Surrogate-model predictions

formula	method	remark	interface separation energy [J/m2]
Rh(100) (Fm-3m)/BiO2(100) (C2/c)	ML-estimated r2SCAN+rVV10	this method failed a lab check: work of separation	2.11
P4/nmm HfSiS(001) on I-42d AgAlSe2(101)	ML-estimated r2SCAN+rVV10	this method failed a lab check: work of separation	0.3
LaMg2(100) (Fd-3m)/BiOI(001) (P4/nmm)	ML-estimated r2SCAN+rVV10	this method failed a lab check: work of separation	0.62
Co2MnAl(100) (Fm-3m)/ScPd3(111) (Pm-3m)	ML-estimated r2SCAN+rVV10	-	3.77
P4/mbm V3B2(201) on Pm-3m SrZrO3(100)	ML-estimated r2SCAN+rVV10	this method failed a lab check: work of separation	2.06
Cs(110) (Im-3m)/NaI(100) (Fm-3m)	ML-estimated r2SCAN+rVV10	this method failed a lab check: work of separation	0.25
PtIn2(110) (Fm-3m)/BaAg2(112) (Imma)	ML-estimated r2SCAN+rVV10	-	1.6
Ti(0001) (P63/mmc)/Ag2SO4(001) (Fddd)	ML-estimated r2SCAN+rVV10	this method failed a lab check: work of separation	2.98